ML-HSEsol predicts that tetragonal Rb$_{2}$MgGeSe$_{4}$ (#121) has a static dielectric constant of 7.3.